Surrogate-model predictions

According to ML-predicted r²SCAN+rVV10, Fddd TiSi2(111) on R-3m Sb2Te3(0001) (remark: this method failed a lab check: work of separation) has a work of separation W<sub>sep</sub> of 0.54 J m-2. At the ML-predicted r²SCAN+rVV10 level, orthorhombic CuTe(001) deposited on hexagonal Ti<sub>2</sub>GaN(0001) shows a work of separation W<sub>sep</sub> of 2.24 J m-2. According to ML-predicted r²SCAN+rVV10, Cmcm ScGe(111) on P63/mmc PdTe(10-11) has a work of separation W<sub>sep</sub> of 1.57 J m-2. At the ML-predicted r²SCAN+rVV10 level, cubic Pb(100) deposited on hexagonal Lu(0001) shows a work of separation W<sub>sep</sub> of 2.13 J m-2. According to ML-predicted r²SCAN+rVV10, P63/mmc Co(0001) on I4/mmm Pr2O2Te(103) (remark: this method failed a lab check: work of separation) has a work of separation W<sub>sep</sub> of 1.71 J m-2. At the ML-predicted r²SCAN+rVV10 level, P63mc BeO(0001)B on R-3c NdAlO3(0001) shows a work of separation W<sub>sep</sub> of 1.94 J m-2. At the ML-predicted r²SCAN+rVV10 level, the CoAl(110)/ZrC(001) interface (remark: this method has passed no lab check, and failed one on pairs that react) shows a work of separation W<sub>sep</sub> of 2.58 J m-2. At the ML-predicted r²SCAN+rVV10 level, tetragonal Ba<sub>3</sub>In<sub>2</sub>O<sub>6</sub>(001) deposited on tetragonal CoF<sub>2</sub>(100) shows a work of separation W<sub>sep</sub> of 0.72 J m-2. At the ML-predicted r²SCAN+rVV10 level, rhombohedral Bi<sub>4</sub>Se<sub>3</sub>(0001) deposited on hexagonal BN(0001) (remark: this method failed a lab check: work of separation) shows a work of separation W<sub>sep</sub> of 0.32 J m-2. At the ML-predicted r²SCAN+rVV10 level, cubic Rh(111) deposited on cubic CuBr(110) (remark: this method failed a lab check: work of separation) shows a work of separation W<sub>sep</sub> of 1.35 J m-2. At the ML-predicted r²SCAN+rVV10 level, cubic Au(111) deposited on tetragonal Bi<sub>2</sub>O<sub>2</sub>Se(101) (remark: this method failed a lab check: work of separation) shows a work of separation W<sub>sep</sub> of 0.7 J m-2. According to ML-predicted r²SCAN+rVV10, tetragonal NbGa<sub>3</sub>(001) deposited on tetragonal ZnGa<sub>2</sub>Se<sub>4</sub>(100) (remark: this method failed a lab check: work of separation) has a work of separation W<sub>sep</sub> of 1.15 J m-2. At the ML-predicted r²SCAN+rVV10 level, tetragonal WSi<sub>2</sub>(001) deposited on tetragonal Sr<sub>4</sub>As<sub>2</sub>O(001) (remark: this method failed a lab check: work of separation) shows a work of separation W<sub>sep</sub> of 1.19 J m-2. According to ML-predicted r²SCAN+rVV10, the Os(0001)/baddeleyite-structured HfO<sub>2</sub>(111) interface (remark: this method failed a lab check: a work of adhesion's change between two substrates) has a work of separation W<sub>sep</sub> of 1.54 J m-2. According to ML-predicted r²SCAN+rVV10, cubic YB<sub>6</sub>(110) deposited on cubic NaCl(110) (remark: this method failed a lab check: work of separation) has a work of separation W<sub>sep</sub> of 0.99 J m-2. At the ML-predicted r²SCAN+rVV10 level, cubic HfMo<sub>2</sub>(100) deposited on cubic YPt<sub>3</sub>(100) shows a work of separation W<sub>sep</sub> of 5.69 J m-2. At the ML-predicted r²SCAN+rVV10 level, cubic HfO<sub>2</sub>(110) deposited on orthorhombic Si<sub>2</sub>N<sub>2</sub>O(100) shows a work of separation W<sub>sep</sub> of 2.61 J m-2. At the ML-predicted r²SCAN+rVV10 level, the Al<sub>3</sub>Sc(111)/ZrN(001) interface (remark: this method has passed no lab check, and failed one on pairs that react) shows a work of separation W<sub>sep</sub> of 1.83 J m-2. According to ML-predicted r²SCAN+rVV10, cubic YbIn(110) deposited on hexagonal Na<sub>3</sub>Sb(10-10) (remark: this method failed a lab check: work of separation) has a work of separation W<sub>sep</sub> of 0.65 J m-2. At the ML-predicted r²SCAN+rVV10 level, cubic HfW<sub>2</sub>(100) deposited on cubic YPd<sub>3</sub>(100) shows a work of separation W<sub>sep</sub> of 4.7 J m-2. At the ML-predicted r²SCAN+rVV10 level, cubic Mo<sub>3</sub>Si(110) deposited on cubic Ca(111) shows a work of separation W<sub>sep</sub> of 2.45 J m-2. According to ML-predicted r²SCAN+rVV10, cubic PtSn<sub>2</sub>(110) deposited on cubic La<sub>2</sub>Zr<sub>2</sub>O<sub>7</sub>(110) (remark: this method failed a lab check: work of separation) has a work of separation W<sub>sep</sub> of 0.56 J m-2. At the ML-predicted r²SCAN+rVV10 level, cubic ScRh<sub>3</sub>(100) deposited on tetragonal MoSi<sub>2</sub>(110) shows a work of separation W<sub>sep</sub> of 4.92 J m-2. At the ML-predicted r²SCAN+rVV10 level, Fd-3m TiW(100) [bcc (100)] on I4/mmm VNi3(101) shows a work of separation W<sub>sep</sub> of 5.32 J m-2.